Machine-learning estimates, not calculations

crystal; method; remark; interfacial work of separation [J/m^2]
P6222 TaGe2(10-10) on I-42d CdSnP2(110); surrogate r²SCAN+rVV10; this method failed a lab check: work of separation; 1.8
I4/mmm Gd2BiO2(001) on P63/mmc NiSb(10-10); surrogate r²SCAN+rVV10; -; 2.2
trigonal Sc2C(0001)/hexagonal Hf(0001) interface; surrogate r²SCAN+rVV10; -; 3.4
Cu3Au(111) coating on MoN(0001); surrogate r²SCAN+rVV10; this method has passed no lab check, and failed one on pairs that react; 2.3
tetragonal Sn(100)/orthorhombic ScGe2(010) interface; surrogate r²SCAN+rVV10; -; 1.7
tetragonal CoSn2(100)/α-Ti3SiC2(0001) interface; surrogate r²SCAN+rVV10; -; 3.1
I41/amd CaCrO4(101) on Pnma P2O5(100); surrogate r²SCAN+rVV10; -; 0.3
cubic BaMoO3(110)/orthorhombic Sb2Se3(100) interface; surrogate r²SCAN+rVV10; this method failed a lab check: work of separation; 0.8
monoclinic CoGe(001)/α-Ti3SiC2(0001) interface; surrogate r²SCAN+rVV10; -; 4.2
hexagonal Hf(0001)/cubic CdSe(111)A interface; surrogate r²SCAN+rVV10; this method failed a lab check: work of separation; 2.5
MAX-phase V2GaC(0001)/δ-ZnCl2(100) interface; surrogate r²SCAN+rVV10; this method failed a lab check: work of separation; 2.1
Pm-3m KZnF3(100) on Fd-3m MgAl2O4(100); surrogate r²SCAN+rVV10; -; 2.1
monoclinic Ni3Sn4(100)/hexagonal WN(10-12) interface; surrogate r²SCAN+rVV10; -; 3.4
tetragonal MoSi2(001)/rock-salt ErAs(100) interface; surrogate r²SCAN+rVV10; -; 1.6
hexagonal Ta2GaC(0001)/trigonal SnS2(0001) interface; surrogate r²SCAN+rVV10; this method failed a lab check: work of separation; 4
Os(0001) coating on GaN(10−10); surrogate r²SCAN+rVV10; this method failed its lab check; 2.4